the In0.75Ga0.25As0.5625P0.4375/In0.375Ga0.625P heterojunction (substrate: InAs0.25P0.75(001)) was studied in ML-HSE06 + spin-orbit coupling (remark: this method failed a lab check), where its conduction band offset ΔE_c (positive if lower in In0.75Ga0.25As0.5625P0.4375) equals 0.4 eV. Within ML-HSE06 + spin-orbit coupling, the MgS0.4375Te0.5625/Hg0.1875Mg0.8125S0.4375Te0.5625 heterojunction (substrate: GaSb(110)) (remark: this method failed a lab check) is found to have a conduction band offset ΔE_c (positive if lower in MgS0.4375Te0.5625) of -0.6 eV.